# Predictions of a model fitted to DFT for possibly hypothetical materials (not simulated directly)

* Zn3InSi20Mo16 (P4/mmm): ML-DFT-r2SCAN estimated energy gap 0.00 eV
* RaSiTeSe₂ (Pnma, No. 62), Ra interstitial (Raᵢ): ML-DFT-HSE06 (remark: further charges may be stable) (+1/0) donor level above the valence band 1.75 eV
* FeWTa₄ (P4/mmm, No. 123), (104)-oriented surface: an ML model of the study of adsorption in HSE06 (starting from r²SCAN's structures) H adsorption energy (HSE06) -1.12 eV
* Cd₂SeTe(001) covered by NiP: ML-r²SCAN with HSE06 band edges (remark: this method failed a lab check) n-type SBH 0.17 eV
* Ga₅Cu₃Ba₂ (P4mm, No. 99): ML-DFT-r2SCAN ρ(300 K) 34.0 μΩ cm
* Co₂Sc₂O₇ (P1̄, No. 2), (201̄)-oriented surface, from the bulk band edges: ML-r²SCAN+U VBM depth below vacuum 6.94 eV
* Na2CuSbS4 (I-42m), (102) surface: ML-DFT-r2SCAN VBM depth below vacuum 4.81 eV
* Rb₇Te₂Br₃ (Cmc2₁, No. 36), (100)-oriented surface: ML-DFT-r2SCAN VBM depth below vacuum 3.33 eV